Machine-learning estimates, not calculations

| crystal | space group | system | method | remark | result |
|---|---|---|---|---|---|
| zinc-blende InP | F-43m | Zn on In's site next to interstitial vanadium (V, which isn't a vacancy) | ML-estimated HSE06 | shallow levels aren't counted | transition level below conduction band (+2/+1) 0.61 eV |
| β-Ga2O3 | - | 1NN complex of O at an interstitial site with Y at a site normally held by Ga | estimated HSE06 | shallow levels aren't counted | depth of the +2/+1 level below the CBM 3.58 eV |
| monoclinic HfO2 | - | V_Hf-Co_i complex | surrogate HSE06 | shallow levels aren't counted | CBM-referenced depth of ε(-2/-3) 1.6 eV |
| α-Al2O3 | - | Mo on Al's site next to interstitial Fe | ML-estimated HSE06 | shallow levels aren't counted | +3/+2 level below the conduction band minimum 5.6 eV |
| diamond | - | complex of one Fe atom in place of a host C atom and the As-on-C substitution at nearest-neighbour separation | ML-HSE06 | shallow levels aren't counted | +1/0 level below the conduction band minimum 3.41 eV |
| rhombohedral LaAlO3 | R-3c | Ga atom occupying an Al site paired with a Cl interstitial | ML-predicted HSE06 | shallow levels aren't counted | +1/0 thermodynamic level below the CBM 3.22 eV |
| diamond cubic Si | Fd-3m | Cl atom at an interstitial site beside Ag in place of one Si atom | ML-HSE06 | shallow levels aren't counted | charge transition level (+1/0) below the conduction band minimum 0.76 eV |
| 2H-WSe2 | - | Al at a site normally held by W paired with one F atom in place of a host Se atom at nearest-neighbour distance | surrogate HSE06 | shallow levels aren't counted | energy of the 0/-1 transition below the conduction band bottom 1.37 eV |
| rutile SnO2 | - | Sb on Sn's site next to Y on Sn's site | ML-predicted HSE06 | shallow levels aren't counted | E_C − ε(+1/0) 2.43 eV |
| HfSiO4 | I41/amd | Zr_Si-Fe_i complex | estimated HSE06 | shallow levels aren't counted | transition level below conduction band (+3/+2) 5.72 eV |
| 4H-SiC | P63mc | nearest-neighbour pair of interstitial C and In on the C sublattice | surrogate HSE06 | shallow levels aren't counted | energy of the +1/0 transition below the conduction band bottom 1.15 eV |
| bulk hexagonal BN | - | single Ge atom replacing B directly beside an interstitial H atom | surrogate HSE06 | shallow levels aren't counted | transition level below conduction band (0/-2) 0.42 eV |
| w-AlN | - | Ca_Al-W_Al pair | ML-HSE06 | shallow levels aren't counted | distance of the 0/-1 level below the conduction band 1.21 eV |
| wurtzite GaN | P63mc | B_Ga-Co_i pair | ML-predicted HSE06 | shallow levels aren't counted | charge transition level (+2/+1) below the conduction band minimum 1.66 eV |